Surrogate-model predictions

Calculations on Mn3Ga(001) on top of CsAu(100) with ML-estimated r2SCAN+rVV10 (remark: this method failed a lab check: work of separation) yield a W_sep of 1.17 J m-2. Calculations on R-3m BaSiF6(11-20) on Pm-3m BaSnO3(110) with ML-estimated r2SCAN+rVV10 yield a W_sep of 0.56 J m-2. With ML-estimated r2SCAN+rVV10, we obtain for Bi3Se4(0001) on top of Ta5N6(0001) a W_sep of 1.97 J m-2. Calculations on TbAs(100) on top of SrCaGe(001) with ML-estimated r2SCAN+rVV10 (remark: this method failed a lab check: work of separation) yield a W_sep of 1 J m-2.